Crystal  Space group  Method  Cohesive energy [eV/atom]
Ca6Ag2Zn  Fmmm  ML-r²SCAN+rVV10  2.5
Sc6Sn2CuS6  Fm-3m  ML-DFT (r2SCAN)  5.1
Zr4BePd2  P21/c  ML-DFT (r2SCAN)  5.4
Zr4PdAl3  Pmm2  ML-DFT (r2SCAN)  5.3